Estimates, from a fitted model

# ML-estimated thermal conductivity [W/(m K)]; ML-estimated formation enthalpy per atom [eV/atom]; ML-estimated bulk modulus B [gigapascals]; ML-estimated volume per atom [Å³/atom]
Bi7Te3IO16 0.9 -1.23 48.5 17.12
KMgPb 1.5 -0.27 21.4 33.6
Ge3As4O12 (I-43d) 3.3 -1.64 28.8 14.83
Ba2ReO4 3.5 -2.59 117 15.52
Zr3CoNiSbP 7.5 -0.93 141 17.19
TmTeSb 12 -1.17 69 27.1
Dy5CuSb3 5.3 -1.01 73 25.3
Sn0.13Zn0.87Se 2.2 -0.78 53 23.8
Pb3Se6Bi2 0.8 -0.41 48.4 28.8
Cu8SnS6 1.0 -0.31 72 16.79
AlCuOSe 2.4 -1.50 89 14.52
Ba0.56K0.44O2 1.6 -1.72 44.6 16.93
AlMoNi2 18 -0.29 189 12.66
Ti0.0206Mo2.0394S3 4.6 -0.84 102 16.89
Cr6CoTe2 3.1 -0.07 99 15.01
Gd2.82Pb0.18Fe5O12 3.9 -2.49 155 12.13
YRuSb 11 -0.78 115 21.2
CuCo0.2Sn1.8S4 1.3 -0.50 63 20.7
Na5FeSO2 2.4 -1.35 39.0 18.57
Ga7AlSb8 12 -0.23 57 28.6
Sc1.27Yb0.73Si2O7 5.1 -3.52 160 11.92
TaTlCoTe4 0.78 -0.32 27.0 28.1
AlV5Sb2 4.9 -0.34 135 15.85
SnInTe3 0.56 -0.28 29.2 32.9